Surrogate-model predictions for real and hypothetical materials (not calculations):

[ML-DD-r2SCANH with spin-orbit coupling] RaCd3Te4 (space group P-43m, no. 215): predicted electronic band gap = 1.71 eV
[ML-DFT-HSE06] Y15Zn2Bi6Te11 (space group P4/nmm, no. 129): predicted electronic band gap = 0.00 eV
[ML-DFT-HSE06] Tb2MgS4 (space group Fd-3m, no. 227) (remark: 4f levels left out): predicted electronic band gap = 2.69 eV
[ML-DFT-HSE06] CaTi3Al2S5O5 (space group P-1, no. 2): predicted electronic band gap = 1.50 eV